Neural-network predictions for materials that may not exist (not first-principles results)

Gd$_3$CdInS$_7$ (space group P6$_3$) by ML-HSE06 -> electronic permittivity 6.48
tetragonal CuGaS$_2$(110)/trigonal BaSb$_2$O$_6$(10-11) junction by ML-r2SCAN+rVV10 (remark: this method failed a lab check) -> work of separation 0.88 J/m²
AlAs(110) with a ZrOs overlayer by ML-r2SCAN -> interface energy 0.90 J/m²
In$_{0.625}$Al$_{0.1875}$Ga$_{0.1875}$Sb/CdTe interface, pseudomorphic on CdTe(001) by ML-HSE06 + spin-orbit coupling (remark: this method failed a lab check) -> hole barrier from the first layer into the second 0.65 eV
SrSn0.75Ge0.25O3/PbTiO3 on SrTiO3(001) by an ML model of a dielectric-dependent hybrid + spin-orbit coupling (remark: this method failed a lab check) -> electron barrier from the first layer into the second -0.10 eV
Zn(10-10) contact to monolayer PbI$_2$ by ML-r2SCAN+rVV10 with HSE06 band edges (remark: this method failed a lab check) -> electron barrier 0.01 eV
Pt3Sn(111) on MoB(112) (α-MoB structure) by ML-r2SCAN+rVV10 (remark: this method failed a lab check) -> work of separation 3.51 J/m²
RbTi$_2$O$_4$F (space group Pna2$_1$) by ML-HSE06 -> estimated band gap 4.65 eV